# Surrogate-model predictions for real and hypothetical materials (not calculations)

With ML-r2SCAN+rVV10, we obtain for a-Hf0.61Y0.39O1.805 (remark: a learned potential made the glass) a density (d) of 7.88 g/cm3.

Calculations on Sr4Sb2S [I4/mmm] with ML-r2SCANh (remark: without LO-TO splitting) yield an ω_max(Γ) of 305 1/cm.

Calculations on Pnma ZrPtGe(001) on Fd-3m Si(100) with ML-r2SCAN+rVV10 with HSE06 band edges (remark: this method failed a lab check) yield a φBn of 0.49 eV.

With ML-r2SCAN+rVV10, we obtain for monolayer ZrS3 on NbS2 an unrelaxed interfacial cleavage energy of 0.28 J/m2.

With ML-r2SCAN+U, we obtain for KNiPO4·H2O (010) [No. 31] a γ_surf of 0.44 J/m2.

With ML-r2SCAN+rVV10, we obtain for Li2Co(OH)6·2H2O [No. 14] an electron effective mass of 23.9 m0.

With ML-r²SCAN, we obtain for a-Ga58Si42 (remark: a learned potential made the glass) a formation energy E_f of 0.18 eV atom⁻¹.

Calculations on Nd2Pd3Ge5 [Ibam] with ML-r²SCAN yield a heat of formation of -0.77 eV atom⁻¹.

Calculations on amorphous Pb43Ba26S18Bi13 oxide with ML-r2SCAN+rVV10 (remark: a learned potential made the glass) yield a density (d) of 6.66 g/cm3.

With ML-r²SCAN, we obtain for CrPd9Au2 [No. 123] a heat of formation of -0.09 eV atom⁻¹.

With ML-HSE06+D3, we obtain for BiO(TiH4Ge2)(TiH4PO3Ge2)(TiH5PO3Ge2)2(OH)2 [No. 1] a predicted bandgap of 2.42 eV.

With ML-r²SCAN, we obtain for Nd2Ta2O7Br2 [P42/m] (remark: 4f levels left out) a predicted bandgap of 3.06 eV.